{"formula": "AgTa0.75Nb0.25O3/YScO3 on KTaO3(001)", "xc": "an ML model of a dielectric-dependent hybrid + spin-orbit coupling", "remark": "this method failed a lab check", "conduction band step from AgTa0.75Nb0.25O3 to YScO3 [eV]": 3.05}
{"formula": "β-AlxIn1−xGaO3 (x = 0.5)/β-AlGaO3 heterojunction (substrate: β-Al1.25In0.25Ga0.5O3(001))", "xc": "an ML model of a dielectric-dependent hybrid + spin-orbit coupling", "remark": "this method failed a lab check", "conduction band step from β-Al0.5In0.5GaO3 to β-AlGaO3 [eV]": 1.03}